compound; symmetry; method; remark; estimated bandgap energy [eV]
MnNi2RhSi2; P-3m1; ML-r²SCAN; -; 0.00
Ir5SiTa2; P-62m; ML-GGA-PBEsol; -; 0.00
PtSb3; Im-3; ML-r²SCAN; -; 0.00
AlGe25Ir7Ta7; I4mm; ML-r²SCAN; -; 0.00
MgAuIn2; Cmcm; ML-r²SCAN; -; 0.00
Zr3Co8Si; R3m; ML-r²SCAN; -; 0.00
CErFe2Ga2; P4/mmm; ML-r²SCAN; 4f levels left out; 0.00
Li4W3; P3m1; ML-r²SCAN; -; 0.00
As4CoCuY12; Imm2; ML-r²SCAN; -; 0.00
IrO6PoRb; P312; ML-r²SCAN; -; 0.22
Se4Ta5; I4/m; ML-r²SCAN; -; 0.00
AgGa24Pt7Sr8; P-42m; ML-r²SCAN; -; 0.00